Estimates, from a fitted model

Columns: ML-estimated bandgap [eV]; ML-estimated hardness [GPa]
Sr3.2028Be4.8042Ge2.043Bi7.949Se24 | 0.91 1.56
Sb0.96Mn0.04O2 | 3.05 8.6
Ca3.35Pr0.66Bi2.7As0.3 | 0.31 1.96
K0.98Cu0.02YS2 | 3.81 2.12
SnBiO2Cl | 2.29 1.98
Te3Ta0.95SCu3O0.05 | 1.59 3.09
Sn0.9Ge0.1S2 | 2.37 2.06
InGaHgSe4 (I-4) | 1.71 1.80
In2.7Al0.3GaAs4 | 0.76 4.38
Li5SnAs3 | 0.88 3.63
CaTc0.3Re0.7O3 | 0.87 9.9
BiKO6Si2 (P2_1) | 4.14 5.5
Sn0.01Ba0.99S | 3.69 1.85
Dy3LaS6 | 2.32 3.23
SnZrSe2.4S0.6 | 0.99 1.35
K2Sc2PbSe3O8 | 3.34 3.08